Task: estimate the ML-HSE06 + SOC result for the In0.75Al0.25As0.875Sb0.125/In0.25Al0.75As0.6875Sb0.3125 heterojunction on a (110) InAs substrate.
Answer: predicted band gap of the second layer 1.1 eV

Q: What does ML-HSE06 + SOC give for Hg0.5Zn0.5S0.375Se0.625/Al0.375Ga0.625As0.3125Sb0.6875 on GaSb(001)?
A: The predicted band gap of the second layer is 0.9 eV.